- Cmcm YGe3(001) on Pm-3m LaAlO3(110): ML-r2SCAN+rVV10 with HSE06 band edges (remark: this method failed a lab check) electron barrier 0.80 eV
- Pt(001)/KCl(110): ML-r2SCAN+rVV10 with HSE06 band edges electron barrier 3.17 eV
- Sr-Al-Cr-Hg compound Sr2Al3Cr3Hg4 (P6/mmm, #191): ML-r²SCAN predicted band gap 0.00 eV
- thallium actinium telluride (TlAcTe2) (R-3m, #166): ML-r2SCAN and r2SCAN+rVV10 electronic permittivity 7.90